crystal & functional & remark & estimated E$_{gap}$ (excl. tail states) [eV] \\
\hline
amorphous Ga11Sb4Te46Se39 & ML-r2SCAN+D3 & a learned potential made the glass & 1.0 \\